Learned estimates of DFT results for known or invented materials:

non-crystalline Si–Sn–O (17.3 at.% Si, 16 at.% Sn and 66.7 at.% O) by ML-r2SCAN+rVV10 (remark: a learned potential made the glass) => formation energy per atom (E_form) -2.31 eV per atom
non-crystalline Al–Mg–Ti–O (30.8 at.% Al, 7.8 at.% Mg, 2.5 at.% Ti and 58.9 at.% O) by ML-r2SCAN+rVV10 (remark: a learned potential made the glass) => formation energy per atom (E_form) -3.19 eV per atom
non-crystalline AsSbTe (atomic ratio As:Sb:Te = 41:10:49) by ML-r2SCAN+rVV10 (remark: a learned potential made the glass) => formation energy per atom (E_form) 0.10 eV per atom
amorphous B51N33Ti16 at 1.833 g/cm³ by ML-r2SCAN+rVV10 (remark: a learned potential made the glass) => formation energy per atom (E_form) -0.77 eV per atom
amorphous Mg45Ti27W15Te13 oxide by ML-r2SCAN+rVV10 (remark: a learned potential made the glass) => formation energy per atom (E_form) -2.68 eV per atom
non-crystalline Bi–Zr–Y–Ba–O (24.4 at.% Bi, 7.8 at.% Zr, 5 at.% Y, 1.6 at.% Ba and 61.2 at.% O) by ML-r2SCAN+rVV10 (remark: a learned potential made the glass) => formation energy per atom (E_form) -2.21 eV per atom
non-crystalline Al–Si–Ta–O–N (25.3 at.% Al, 11.2 at.% Si, 3.6 at.% Ta, 40.7 at.% O and 19.2 at.% N) by ML-r2SCAN+rVV10 (remark: a learned potential made the glass) => formation energy per atom (E_form) -2.48 eV per atom
a-TaWSi (atomic ratio Ta:W:Si = 48:30:22) by ML-r2SCAN (remark: a learned potential made the glass) => formation energy per atom (E_form) -0.03 eV per atom
amorphous As64P26Si10 oxide by ML-r2SCAN+rVV10 (remark: a learned potential made the glass) => formation energy per atom (E_form) -1.83 eV per atom
non-crystalline Ta–Al–La–O (18 at.% Ta, 8.2 at.% Al, 6.6 at.% La and 67.2 at.% O) by ML-r2SCAN+rVV10 (remark: a learned potential made the glass) => formation energy per atom (E_form) -3.24 eV per atom
non-crystalline MgS (atomic ratio Mg:S = 22:78) by ML-r2SCAN+rVV10 (remark: a learned potential made the glass) => formation energy per atom (E_form) -0.54 eV per atom
non-crystalline SnGeSe (atomic ratio Sn:Ge:Se = 37:18:45) by ML-r2SCAN+rVV10 (remark: a learned potential made the glass) => formation energy per atom (E_form) -0.21 eV per atom
amorphous Ga73Ge17Co10 oxide by ML-r2SCAN+rVV10 (remark: a learned potential made the glass) => formation energy per atom (E_form) -1.94 eV per atom
non-crystalline Ge–Si–O–N (22.9 at.% Ge, 11.8 at.% Si, 57.5 at.% O and 7.8 at.% N) by ML-r2SCAN+rVV10 (remark: a learned potential made the glass) => formation energy per atom (E_form) -1.93 eV per atom
non-crystalline Al–La–Hf–O (26 at.% Al, 10.7 at.% La, 2.8 at.% Hf and 60.6 at.% O) by ML-r2SCAN+rVV10 (remark: a learned potential made the glass) => formation energy per atom (E_form) -3.44 eV per atom
amorphous Te57Ti43 oxide by ML-r2SCAN+rVV10 (remark: a learned potential made the glass) => formation energy per atom (E_form) -2.01 eV per atom
a-WTiCo (atomic ratio W:Ti:Co = 73:22:5) by ML-r2SCAN (remark: a learned potential made the glass) => formation energy per atom (E_form) 0.30 eV per atom
non-crystalline GeTeSe (atomic ratio Ge:Te:Se = 11:26:63) by ML-r2SCAN+rVV10 (remark: a learned potential made the glass) => formation energy per atom (E_form) 0.00 eV per atom
non-crystalline Si–Zr–Hf–O (16.3 at.% Si, 10 at.% Zr, 7 at.% Hf and 66.7 at.% O) by ML-r2SCAN+rVV10 (remark: a learned potential made the glass) => formation energy per atom (E_form) -3.29 eV per atom
amorphous Si47P34Al19 oxide by ML-r2SCAN+rVV10 (remark: a learned potential made the glass) => formation energy per atom (E_form) -2.78 eV per atom
non-crystalline La–Nb–Hf–O (21.1 at.% La, 9.9 at.% Nb, 4.2 at.% Hf and 64.8 at.% O) by ML-r2SCAN+rVV10 (remark: a learned potential made the glass) => formation energy per atom (E_form) -3.54 eV per atom
non-crystalline SnAsSbSe (atomic ratio Sn:As:Sb:Se = 43:41:4:12) by ML-r2SCAN+rVV10 (remark: a learned potential made the glass) => formation energy per atom (E_form) -0.03 eV per atom
non-crystalline GeSbSeS (atomic ratio Ge:Sb:Se:S = 5:13:18:64) by ML-r2SCAN+rVV10 (remark: a learned potential made the glass) => formation energy per atom (E_form) -0.02 eV per atom
non-crystalline In–Ga–Al–O (27.2 at.% In, 8.8 at.% Ga, 4 at.% Al and 60 at.% O) by ML-r2SCAN+rVV10 (remark: a learned potential made the glass) => formation energy per atom (E_form) -1.97 eV per atom
non-crystalline SiC2.333 (mass density 2.324 g cm⁻³) by ML-r2SCAN+rVV10 (remark: a learned potential made the glass) => formation energy per atom (E_form) 0.53 eV per atom
non-crystalline Al–Si–B–O–N (38 at.% Al, 2.6 at.% Si, 2.6 at.% B, 38 at.% O and 18.7 at.% N) by ML-r2SCAN+rVV10 (remark: a learned potential made the glass) => formation energy per atom (E_form) -2.50 eV per atom
amorphous Mo55Bi36Ta9 oxide by ML-r2SCAN+rVV10 (remark: a learned potential made the glass) => formation energy per atom (E_form) -2.14 eV per atom
amorphous Ta56Fe24Sr20 oxide by ML-r2SCAN+rVV10 (remark: a learned potential made the glass) => formation energy per atom (E_form) -2.99 eV per atom
non-crystalline Y–Sr–Hf–Si–O (22.5 at.% Y, 9.2 at.% Sr, 6.4 at.% Hf, 2 at.% Si and 59.8 at.% O) by ML-r2SCAN+rVV10 (remark: a learned potential made the glass) => formation energy per atom (E_form) -3.65 eV per atom
non-crystalline Sc–Zr–O (18.6 at.% Sc, 17.9 at.% Zr and 63.6 at.% O) by ML-r2SCAN+rVV10 (remark: a learned potential made the glass) => formation energy per atom (E_form) -3.73 eV per atom
non-crystalline Hf–Ba–O (20.3 at.% Hf, 19.5 at.% Ba and 60.2 at.% O) by ML-r2SCAN+rVV10 (remark: a learned potential made the glass) => formation energy per atom (E_form) -3.49 eV per atom
non-crystalline In–Ga–Sn–O (35.2 at.% In, 2.4 at.% Ga, 2 at.% Sn and 60.4 at.% O) by ML-r2SCAN+rVV10 (remark: a learned potential made the glass) => formation energy per atom (E_form) -1.79 eV per atom